Estimates for ideal, clean interfaces

Formula & Method & Remark & Interfacial work of separation [J/m²] \\
\hline
WC-type ZrTe(10-10)/face-centered cubic Rh(111) & ML-estimated r2SCAN+rVV10 & - & 1.99 \\
cubic CaTe(100)/cubic NbRuSb(110) & ML-estimated r2SCAN+rVV10 & - & 1.02 \\
rutile-type IrO2(110)/cubic YNiBi(110) & ML-estimated r2SCAN+rVV10 & this method failed a lab check: work of separation & 3.08 \\
tetragonal CoPt(101)/rhombohedral NaN3(11-20) & ML-estimated r2SCAN+rVV10 & this method failed a lab check: work of separation & 0.63 \\
hexagonal Ho(0001)/cubic TiW(110) [bcc (110)] & ML-estimated r2SCAN+rVV10 & - & 3.31 \\
hexagonal Sr(0001)/cubic CsBr(110) & ML-estimated r2SCAN+rVV10 & this method failed a lab check: work of separation & 0.28 \\
I41/amd Sn(110) on P6/mmm NbAu2(11-20) & ML-estimated r2SCAN+rVV10 & - & 2.32 \\
orthorhombic BaPd(111)/β-Zr2N2S(0001) & ML-estimated r2SCAN+rVV10 & this method failed a lab check: work of separation & 1.16 \\